Estimated by a model fitted to DFT

At the surrogate r2SCAN+rVV10 level, Sc$_{5}$Ge$_{3}$(10$\bar{1}$0) (P6$_{3}$/mcm)/BiScO$_{3}$(010) (Cc) (remark: this method failed a lab check: work of separation) shows a work of separation of 3.9 J/m².

At the surrogate r2SCAN+rVV10 level, Ta$_{3}$Al$_{2}$C(110) (P4$_{1}$32)/MoO$_{2}$(001) (P4$_{2}$/mnm) shows a work of separation of 3.2 J/m².

According to surrogate r2SCAN+rVV10, Fd-3m LiGa(100) on P63mc CdSe(10-10) (remark: this method failed a lab check: work of separation) has a work of separation of 0.9 J/m².

At the surrogate r2SCAN+rVV10 level, Fm-3m CrN(100) on P63/mmc BaNiO3(10-10) shows a work of separation of 0.8 J/m².

According to surrogate r2SCAN+rVV10, LaPd$_{3}$(111) (Pm$\bar{3}$m)/WSe$_{2}$(0001) (P6$_{3}$/mmc) (remark: this method failed a lab check: work of separation) has a work of separation of 0.9 J/m².

At the surrogate r2SCAN+rVV10 level, MgAl$_{2}$O$_{4}$(110) (Fd$\bar{3}$m)/Cu$_{3}$NbS$_{4}$(110) (P$\bar{4}$3m) shows a work of separation of 1.3 J/m².

At the surrogate r2SCAN+rVV10 level, CoGe$_{2}$(111) (Cmce)/In(101) (I4/mmm) shows a work of separation of 1.5 J/m².

At the surrogate r2SCAN+rVV10 level, the interface between Cu$_{3}$Au(111) and SnO2-ended BaSnO$_{3}$(001) (cubic perovskite type) (remark: this method failed a lab check: a work of adhesion's change between two substrates) shows a work of separation of 1.4 J/m².